Neural-network predictions (not simulated directly):

According to ML-r2SCAN+rVV10 with HSE06 band edges, HgCdTe2(100) [zincblende (110)] contacted by Cs(110) (remark: this method failed a lab check) has an electron barrier height of -0.48 eV.
At the ML-r2SCAN+rVV10 with HSE06 band edges level, La2Si2O7(001) contacted by Nb(110) (remark: this method failed a lab check) shows an electron barrier height of 2.51 eV.
According to ML-r2SCAN+rVV10 with HSE06 band edges, KCl(100) contacted by ScAl3(100) (remark: this method failed a lab check) has an electron barrier height of 1.48 eV.
At the ML-r2SCAN+rVV10 with HSE06 band edges level, KTaO3(110) contacted by Al(110), coincidence cell 2 (remark: this method failed a lab check) shows an electron barrier height of -0.26 eV.
According to ML-r2SCAN+rVV10 with HSE06 band edges, Si6As(01-12) (R-3m) contacted by Y3Ge4(001) (remark: this method failed a lab check) has an electron barrier height of 0.48 eV.
According to ML-r2SCAN+rVV10 with HSE06 band edges, SiS2(010) contacted by PrH2(110) (remark: this method failed a lab check; 4f levels left out) has an electron barrier height of 0.64 eV.
According to ML-r2SCAN+rVV10 with HSE06 band edges, CaHI(001) contacted by NiSi2(110) (remark: this method failed a lab check) has an electron barrier height of 1.80 eV.
At the ML-r2SCAN+rVV10 with HSE06 band edges level, CdAs2O6(10-10) contacted by Pt2Si(101) (remark: this method failed a lab check) shows an electron barrier height of 0.47 eV.
At the ML-r2SCAN+rVV10 with HSE06 band edges level, I4/mcm TiSb2(101) on Fm-3m BaO(100) (remark: this method failed a lab check) shows an electron barrier height of 0.32 eV.
According to ML-r2SCAN+rVV10 with HSE06 band edges, BAs(110) contacted by TiAl(110) (remark: this method failed a lab check) has an electron barrier height of 1.22 eV.
According to ML-r2SCAN+rVV10 with HSE06 band edges, Ag5SbS4(110) contacted by Ni2Si(001) (remark: this method failed a lab check) has an electron barrier height of 0.61 eV.
At the ML-r2SCAN+rVV10 with HSE06 band edges level, I4/m Ti5Se4(110) on Pm-3m RbGeI3(110) (remark: this method failed a lab check) shows an electron barrier height of 0.06 eV.